{"formula": "(110)-oriented NaCoV2O7 surface", "sg": "P-1", "case": "from the bulk band edges", "xc": "ML-DFT-HSE06", "valence band maximum below the vacuum level [eV]": 8.7}
{"formula": "PdF4", "sg": "P2_1/c", "xc": "ML-r2SCAN+rVV10", "remark": "without LO-TO splitting", "top zone-centre optical mode [cm^-1]": 665}
{"formula": "Zr5Te4(100) [I4/m] contact to Ca2ZnN2(001) [I4/mmm]", "xc": "ML-r2SCAN+rVV10 with HSE06 band edges", "remark": "this method failed a lab check", "φBn [eV]": 0.9}
{"formula": "amorphous (Ta2O5)0.31(HfO2)0.592(B2O3)0.099", "xc": "ML-r2SCAN+rVV10", "remark": "a learned potential made the glass", "mass density ρm [g/cc]": 7.7}